amorphous Ti55Al25La20 by ML-DFT (r2SCAN) (remark: a learned potential made the glass; the modulus is about 15% above a fully relaxed glass's) → modulus of elasticity 68 GPa
glassy Ta0.7Sc0.3O2.2 by ML-r2SCAN+rVV10 (remark: a learned potential made the glass) → modulus of elasticity 103 GPa
glassy Sb0.42S0.34Ge0.24 by ML-r2SCAN+rVV10 (remark: a learned potential made the glass) → modulus of elasticity 31.4 GPa
glassy P0.59La0.28Fe0.13 by ML-DFT (r2SCAN) (remark: a learned potential made the glass; the modulus is about 15% above a fully relaxed glass's) → modulus of elasticity 69 GPa